ML estimates for known or invented materials:

ML-r²SCAN+rVV10 gives orthorhombic Ba2LaAsSe5 in Cmc21, no. 36 a conduction-band effective mass of 0.43 mₑ. ML-r²SCAN+rVV10 gives trigonal GdH2Cl in P-3m1, no. 164 a conduction-band effective mass of 3.5 mₑ. ML-r²SCAN+rVV10 predicts that orthorhombic HfZrN2I2 in Pmm2, no. 25 has a conduction-band effective mass of 0.59 mₑ. ML-r²SCAN predicts that tetragonal barium iron tantalate (Ba2FeTaO6) in I41/amd, no. 141 has a rigidity modulus of 92 GPa. ML-r²SCAN predicts that a neutral N vacancy in PuTiN2 in R-3m (N-rich) has a defect formation energy of 3.43 eV. ML-r²SCAN gives a Lu3Si5 contact to N-terminated diamond(100) an energy per unit interface area of 1.81 J/m2. ML-r²SCAN predicts that a single silver impurity atom in face-centered cubic palladium has a dissolution energy from the elemental solute of -0.01 eV. ML-r²SCAN predicts that a monoclinic Zr6C5N(20-1) slab in C2/m, no. 12 has a r²SCAN adsorption energy of H of -0.47 eV. ML-r²SCAN predicts that a tetragonal Sr4Sc2O(100) slab in I41/amd, no. 141 has a work function of 2.63 eV. ML-r²SCAN+U predicts that trigonal K3WO5 in P3m1, no. 156 has a bulk modulus of 29.1 GPa. ML-r²SCAN gives a-SiO2/a-HfO2 (oxide layer: 75% Sc + 25% Zr) (remark: a learned potential made the glass; this method failed a lab check; the HfO2 is largely crystalline) a Vt shift of -0.099 V. ML-HSE predicts that Rb4SrNp3O12 in Im-3m has an estimated band gap of 3.57 eV. ML-r²SCAN+rVV10 with HSE06 band edges predicts that a Li substitutional on Ca in monoclinic Sr2CaSe3 in Cc, no. 9 (at the chemical potential limit most favorable to the defect) (remark: further charges may be stable) has a midgap formation energy of 0.14 eV. ML-r²SCAN predicts that a neutral Ti monovacancy in rhombohedral TiNbMn4 in R3m, no. 160 (Ti-rich) has a defect formation energy of 3.53 eV. ML-r²SCAN+rVV10 with HSE06 band edges gives a film of ScPdSb(110) on monoclinic zirconia(110) a valence band offset ΔEv (positive if lower in ZrO2) of 4.21 eV. ML-r²SCAN with hybrid band edges gives amorphous Hf0.8In0.2O1.9 on monolayer MoTe2 (remark: a learned potential made the glass; this method failed a lab check) a conduction band offset (Hf0.8In0.2O1.9 relative to MoTe2) of 1.10 eV. ML-r²SCAN, quasi-harmonic to first order gives hexagonal Mg2In in P-62m, no. 189 a mean linear thermal expansion coefficient at 300 K from r2SCAN of 21.1 10⁻⁶/K. ML-r²SCAN predicts that the Bi impurity in Co at T = 550 K has a free energy change per solute atom on segregation from the bulk to grain boundaries of -1.07 eV. ML-r²SCAN+rVV10 with HSE06 band edges predicts that a Br substitutional on S in orthorhombic HgCd2SeS2 in Cmc21, no. 36 (at the chemical potential limit most favorable to the defect) (remark: further charges may be stable) has a midgap formation energy of -0.06 eV. ML-r²SCAN+rVV10 gives Pd(001) on V2C(110) (ζ-Fe2N structure) (remark: this method failed a lab check) an interface separation energy of 4.61 J/m2. ML-r²SCAN+rVV10 gives Te-As-Ge glass (29 at.% As and 18 at.% Ge, balance Te) (remark: a learned potential made the glass) an E of 21.2 GPa. ML-RPBE predicts that a monoclinic InGaAg4Ge(100) slab in P21/m, no. 11 has a RPBE-calculated carbon adsorption energy ΔE_C* of 4.17 eV. ML-r²SCAN gives rhombohedral Rh4PdPt2 in R-3m, no. 166 an unscreened plasma frequency of 7.19 eV. ML-r²SCAN gives an yttrium arsenide contact to AlGaN2(0001) an energy per unit interface area of 1.37 J/m2.